Machine-learning estimates, not calculations

Formula	Method	Ideal work of separation [J m-2]
TaAs₂(201̄)/Ir₂P(111)	estimated r²SCAN+rVV10	2.7